Compound, Symmetry, System, Theory, Remark, Result
Ni2MoTh, Fm-3m, (110) face, ML-RPBE, -, ΔE_N (RPBE) -1.62 eV
I-42d CuInSe2(101) on Pm-3m BaSnO3(100), -, -, ML-r²SCAN+rVV10 with HSE06 band edges, -, valence band lineup (CuInSe2 measured from BaSnO3) 2.04 eV
LaPb3/Ge (001) contact, -, -, ML-r²SCAN with HSE06 band edges, this method failed a lab check, n-type Schottky barrier 0.27 eV
CoTe2, P-3m1, (0001) surface, ML-RPBE, -, adsorption energy of CH3 calculated with the RPBE functional 1.22 eV
LaTi3As4, I4/mmm, (100) face, ML-r2SCAN, -, DFT-r2SCAN adsorption energy of atomic chlorine -1.88 eV
nickel containing dissolved germanium at 450 kelvin, -, -, ML-r2SCAN, -, free energy of grain boundary segregation -0.39 eV
CaGe2Al2, P4/nmm, (111) face, ML-r2SCAN, -, WF 3.89 eV
AuPb2 on ZnO(000-1), -, -, ML-r2SCAN, -, γ_int 0.92 J/m²
monolayer BiOBr/Os (0001) interface, -, -, ML-r²SCAN+rVV10, -, unrelaxed work of separation W_sep 0.50 J/m²
Fm-3m SrS(100) on Fm-3m PbTe(110), -, -, ML-r²SCAN+rVV10, this method failed a lab check, work of separation 0.42 J/m²
"junction between Sr0.5Ca0.5TiO3 and SrTiO3, strained to SrZr0.25Sn0.75O3 (001)", -, -, an ML model of a dielectric-dependent hybrid + spin-orbit coupling, this method failed a lab check, valence band lineup (Sr0.5Ca0.5TiO3 measured from SrTiO3) -0.08 eV
"junction between InAs0.625P0.375 and Al0.4375Ga0.5625As0.3125Sb0.6875, strained to ZnTe (110)", -, -, ML-HSE06 + spin-orbit coupling, this method failed a lab check, valence band lineup (InAs0.625P0.375 measured from Al0.4375Ga0.5625As0.3125Sb0.6875) -0.45 eV
Ag2MgO4, I4_1/a, O self-interstitial (O_i), ML-r²SCAN with HSE06 band edges, further charges may be stable, (+/0) charge transition level above the VBM 0.93 eV
amorphous Si20.3Sc7La5.2Mg4.4O63.2, -, -, an ML model of a learned potential, -, ρ 3.29 g/cm3
Pm-3m TiTc(100) on Cmce FeSi2(010), -, -, ML-r²SCAN+rVV10 with HSE06 band edges, this method failed a lab check, n-type Schottky barrier 1.03 eV
Rb2(HS)(SeH), Pm, -, ML-HSE06, -, predicted band gap 4.02 eV